| Formula | Symmetry | Method | ε$_2$^inter(1.5 eV) |
|---|---|---|---|
| Ba$_6$AgSi$_2$ (barium silver silicide) | Immm, no. 71 | ML-DFT (r2SCAN) | 14 |
| RhPd$_9$Sn$_2$ intermetallic | P4/mmm, no. 123 | ML-DFT (r2SCAN) | 36 |
| La6Zn5Si | Cmmm | ML-DFT (r2SCAN) | 31 |
| Ba$_2$Li$_3$Ga$_5$ intermetallic | P-4m2, no. 115 | ML-DFT (r2SCAN) | 20 |
| La$_2$CuSn$_3$Pd$_3$Au | C2/c, no. 15 | ML-DFT (r2SCAN) | 18 |
| Nb$_5$MnTc$_6$ intermetallic | Immm, no. 71 | ML-DFT (r2SCAN) | 36 |
| LaMg intermetallic | Pbcm, no. 57 | ML-DFT (r2SCAN) | 31 |
| YEuH$_5$ (yttrium europium hydride) | I4$_1$md, no. 109 | ML-DFT (r2SCAN) | 2.4 |
| Zr3Sc21Ge14Sb2 | P4mm | ML-DFT (r2SCAN) | 21 |
| YRh3C | Pm-3m | ML-DFT (r2SCAN) | 21 |
| BaRh$_2$AlP (barium rhodium aluminum phosphide) | I4mm, no. 107 | ML-DFT (r2SCAN) | 18 |
| Nb$_2$IrAl$_3$ intermetallic | P6$_3$/mmc, no. 194 | ML-DFT (r2SCAN) | 25 |
| La$_2$Ir$_2$Al$_3$ intermetallic | C2/m, no. 12 | ML-DFT (r2SCAN) | 20 |
| Sc$_{12}$V$_4$Fe$_4$Mo$_3$Pd$_6$ | P-4m2, no. 115 | ML-DFT (r2SCAN) | 30 |
| Nb2BiCo | P4/nmm | ML-DFT (r2SCAN) | 29 |
| MgPt$_8$Sb$_2$ (magnesium platinum antimonide) | Immm, no. 71 | ML-DFT (r2SCAN) | 35 |
| Y3Cr3TcMo2 | P6/mmm | ML-DFT (r2SCAN) | 34 |
| Li$_2$CuSi$_3$ (lithium copper silicide) | Amm2, no. 38 | ML-DFT (r2SCAN) | 14 |
| Pt$_2$ScN (platinum scandium nitride) | P4/mmm, no. 123 | ML-DFT (r2SCAN) | 15 |
| YCr$_2$Ga$_4$AgO$_2$ | P31m, no. 157 | ML-DFT (r2SCAN) | 22 |
| Y$_6$Ag$_5$Ta intermetallic | Cmmm, no. 65 | ML-DFT (r2SCAN) | 14 |
| Ca4Hf2Sb3P3 | Amm2 | ML-r2SCAN+rVV10 | 10 |
| Y$_4$GeSiTe$_2$ | I-4m2, no. 119 | ML-DFT (r2SCAN) | 12 |
| Mg$_6$Ag$_6$Ir$_2$Rh intermetallic | C2/m, no. 12 | ML-DFT (r2SCAN) | 22 |